Surrogate-model predictions

Task: estimate the estimated r2SCAN meta-GGA result for the Y–vacancy pair moving on the Si sublattice in silicon (charge state 0).
Answer: migration barrier 2.63 eV

Q: What does ML-predicted r2SCAN meta-GGA give for Sc migration by the vacancy mechanism in CaF2 (space group Fm-3m) (fluorite-type, on Ca's site, paired with a vacancy of Ca, charge -1)?
A: The migration barrier is 2.43 eV.

Task: estimate the surrogate HSE06 hybrid DFT result for Ag diffusing interstitially in gallium nitride (charge state +2).
Answer: migration barrier 0.86 eV

Q: What does ML-HSE06 hybrid DFT give for the (Ta_{B}–Sb_{B}) defect complex in c-boron nitride?
A: The pairing energy ((Sb_{B}-Ta_{B})⁻² from Sb_{B}⁻¹ + Ta_{B}⁻¹, positive means attraction) is 2.03 eV.